# Machine-learning estimates for possibly hypothetical materials

formula & space group & system & method & remark & result \\
\hline
SiO2 & P42/mnm & (110) surface, from the bulk band edges & ML-r²SCAN & - & ionization energy 8.9 eV \\
NbAs(001) [I4_1md] grown on MgAl2O4(110) [Fd-3m] & - & - & ML-r²SCAN+rVV10 & this method failed a lab check & work of separation 2.0 J/m² \\
CsO & P6222 & - & ML-r²SCAN & - & energy of formation -1.1 eV/atom \\
Ga3P4 & P-1 & - & ML-r²SCAN+rVV10 & - & shear modulus 43 GPa \\